Heusler Zr2TiAl | ML-DFT-r2SCAN | average linear thermal expansion coefficient at 300 K 8.0 ×10⁻⁶ K⁻¹
SrSe(100) on FeAs2(010) | ML-r2SCAN+rVV10 with HSE06 band edges | barrier height for holes going from SrSe to FeAs2 -0.09 eV
P-4m2 HgCdTe2(001) [zincblende (100)] on P213 ZrOS(110) | ML-r2SCAN+rVV10 with HSE06 band edges | barrier height for holes going from HgCdTe2 to ZrOS 1.83 eV
cubic Zr7C2N6 (P4332, No. 212) | ML-r2SCAN, quasi-harmonic to first order | mean linear thermal expansion coefficient at 300 K from r2SCAN 6.6 ×10⁻⁶ K⁻¹
rhombohedral MgSiN2 (R-3m, No. 166), carbon atom occupying a nitrogen lattice site, growth conditions giving the lowest defect formation energy | ML-r2SCAN with HSE06 band edges (remark: further charges may be stable) | E_form (EF at midgap) 1.04 eV
melt-quenched amorphous Te0.57Y0.43O1.25N0.35 | ML-DFT-HSE06 (remark: a learned potential made the glass) | estimated bandgap energy with band tails included 3.15 eV
hexagonal Sc2ZrO5 (P63/mmc, No. 194), absolute temperature 300 K | ML-DFT-r2SCAN | isotope-pure lattice thermal conductivity (LTC) 8.5 W/(m·K)
rhombohedral ScAsO3 (R3c, No. 161), antisite oxygen on the arsenic sublattice | ML-r2SCAN with HSE06 band edges (remark: further charges may be stable) | acceptor ionization energy (0/-) 1.66 eV
a-HfO2 with a largely disordered Ag3Hf overlayer, with 4.5 interfacial O atoms per nm² | ML-DFT-r2SCAN (remark: a learned potential made the glass; this method failed a lab check) | effective gate work function φm,eff 4.09 eV
monoclinic LiAl3ON3H (C2/m, No. 12), (20-1) facet | ML-DFT-r2SCAN | ionization energy 4.47 eV
cubic Sc12Ni6Sb (Im-3, No. 204) | ML-DFT-r2SCAN | plasma frequency ωp 1.58 eV
CuAu3(110) deposited on Ba5Nb4O15(0001) | ML-r2SCAN+rVV10 with HSE06 band edges (remark: this method failed a lab check) | barrier height ΦBn 0.43 eV
β-Al0.25In0.5Ga1.25O3/β-AlGaO3 on β-Al1.25In0.5Ga0.25O3(010) | an ML model of a dielectric-dependent hybrid + spin-orbit coupling (remark: this method failed a lab check) | barrier height for electrons going from β-Al0.25In0.5Ga1.25O3 to β-AlGaO3 1.35 eV
melt-quenched amorphous Ga6Ge10Sb10Se74 (at.%) | an ML model of a learned potential | density ρ 4.47 g/cm3
Sc4RhIr2 (R-3m), (12-32) surface | ML-BEEF-vdW, on RPBE's structures | ΔE_ads of H* (DFT, BEEF-vdW) -0.69 eV
AlN/In0.0625Al0.75Ga0.1875N on GaN(0001) | ML-HSE06 + spin-orbit coupling (remark: this method failed a lab check) | barrier height for holes going from AlN to In0.0625Al0.75Ga0.1875N -0.08 eV
CoO (P63mc), (10-13) surface | ML-DFT-r2SCAN | surface energy γ 1.31 J m⁻²
tetragonal ordered Cd0.5Zn0.5Se (I-42d, No. 122), lithium atom occupying a zinc lattice site | ML-r2SCAN+rVV10 with HSE06 band edges (remark: further charges may be stable) | acceptor ionization energy (0/-) 0.07 eV
melt-quenched amorphous Si0.93Al0.07O1.43N0.36 | ML-DFT-r2SCAN (remark: a learned potential made the glass) | total dielectric constant (electronic + ionic) 4.83
Ge1−xSnx (x = 0.125)/Si1−xGex (x = 0.53125) heterojunction, strained to Si0.875Sn0.125 (001) | ML-HSE06 + spin-orbit coupling (remark: this method failed a lab check) | barrier height for electrons going from Ge0.875Sn0.125 to Si0.46875Ge0.53125 -0.10 eV
β-Al1.5Ga0.5O3/β-In0.25Ga1.75O3 on β-Al0.5In0.25Ga1.25O3(010) | an ML model of a dielectric-dependent hybrid + spin-orbit coupling (remark: this method failed a lab check) | barrier height for holes going from β-Al1.5Ga0.5O3 to β-In0.25Ga1.75O3 -0.10 eV
ScNiSb(110) on ZnAl2O4(110) | ML-r2SCAN+rVV10 with HSE06 band edges | barrier height for holes going from ScNiSb to ZnAl2O4 3.88 eV
orthorhombic LiBaLuS3 (Cmcm, No. 63) | ML-HSE06+D3 | ΔEf -2.17 eV per atom
orthorhombic La2ZrSe5 (Pnma, No. 62) | ML-r2SCAN and r2SCAN+rVV10 | ε∞ 9.6
Mo3Ga/Si(111) interface | ML-DFT-r2SCAN | interfacial energy σ 0.96 J m⁻²
Zr5CuPb3 (Imm2) | ML-r2SCAN+rVV10 | shear modulus G 59 GPa
ZrTaN2 (P4/mmm), neutral Zr vacancy, Zr-rich | ML-DFT-r2SCAN | formation enthalpy 1.45 eV
HoScNi3 (Pm-3m), (111) surface | ML-DFT-PBEsol | surface energy γ 1.55 J m⁻²
RaSrTi2O6 (P4/mmm), (001) surface | an ML model of the study of adsorption in HSE06 (starting from r2SCAN's structures) | adsorption energy E_ads of CO calculated with the HSE06 hybrid functional -0.44 eV
La3AuO6 (P4/mbm) | ML-DFT-HSE06 | ε∞ 4.48
MoS2 monolayer/Pt(111) | ML-r2SCAN+rVV10 | rigid work of separation 1.22 J m⁻²
tetragonal BaMgAg2In (I-4m2, No. 119) | ML-DFT-r2SCAN | compression modulus 43.9 GPa